| crystal | space group | case | functional | Δμ_tot [Bohr magnetons] |
|---|---|---|---|---|
| AlCoNi₄ | P6₃mc, #186 | V_{Ni} (q = 0), Ni-rich | ML-r2SCAN | -0.37 |
| Pt₅O₄(AsO₄)₂ | C2, #5 | V_{Pt} (q = 0), Pt-rich | ML-r2SCAN+U | 0.42 |
| Be4MoO7 | P63mc | neutral Be vacancy, Be-rich | ML-r2SCAN | 0.44 |
| Sc₆WO₁₂ | R-3, #148 | V_{W} (q = 0), W-rich | ML-r2SCAN | 0.18 |
| C₂H₅NaN₃O₄IS | P-1, #2 | V_{N} (q = 0), N-rich | ML-r2SCAN+rVV10 | 1.04 |
| BaNb₄O₆ | P4/mmm, #123 | V_{Ba} (q = 0), Ba-rich | ML-r2SCAN | 0.00 |
| Mg7NiO8 | P4/mmm | neutral O vacancy, O-rich | ML-r2SCAN+U | -0.01 |
| NbV2C | Cmcm | neutral C vacancy, C-rich | ML-r2SCAN | 0.00 |